ML estimates for known or invented materials (not calculations).

Compound & Space group & Functional & Spin polarization at E_F [%] \\
\hline
ZnFe2Si & P4/mmm & ML-DFT-r2SCAN & -21 \\
CoNbAl2 & F-43m & ML-DFT-r2SCAN & 25 \\